Estimated by a model fitted to DFT

## film of hexagonal TaB$_{2}$(0001) on cubic ScNiBi(110)
ML-r2SCAN+rVV10 results
remark: this method failed a lab check: work of separation
W$_{sep}$: 3.3 J m⁻²